Predictions of a model fitted to DFT for possibly hypothetical materials (not calculations)

At the ML-DFT (r2SCAN) level, K2BaS2O8 (R-3m) shows a phonon free energy at 600 K of -52 meV atom⁻¹.
According to ML-DFT (r2SCAN), UTm2O6 (C2/c) has a phonon free energy at 600 K of -66 meV atom⁻¹.
According to ML-DFT (r2SCAN), eta-Co2Ti4O has a phonon free energy at 600 K of -92 meV atom⁻¹.
At the ML-DFT (r2SCAN) level, WTa2Sr4O12 (R3m) shows a phonon free energy at 600 K of -73 meV atom⁻¹.
At the ML-r2SCAN+rVV10 level, Zn2Ga4Si2HgS13 (Cmc21) shows a phonon free energy at 600 K of -117 meV atom⁻¹.
At the ML-DFT (r2SCAN) level, Mg2SbN3 (Cmc21) shows a phonon free energy at 600 K of -20 meV atom⁻¹.
According to ML-DFT (r2SCAN), Ni3Cr3C (Fd-3m) has a phonon free energy at 600 K of -94 meV atom⁻¹.
At the ML-DFT (r2SCAN) level, Au2C3S3 (P-1) shows a phonon free energy at 600 K of -66 meV atom⁻¹.
According to ML-DFT (r2SCAN), C15H10ClNO2 (P-1) has a phonon free energy at 600 K of 136 meV atom⁻¹.
At the ML-DFT (r2SCAN) level, Ca3AsN (Pnma) shows a phonon free energy at 600 K of -127 meV atom⁻¹.
According to ML-DFT (r2SCAN), Al2CuCl12 (Pnma) has a phonon free energy at 600 K of -164 meV atom⁻¹.
At the ML-DFT (r2SCAN) level, RbCdHfO3F (P-6c2) shows a phonon free energy at 600 K of -111 meV atom⁻¹.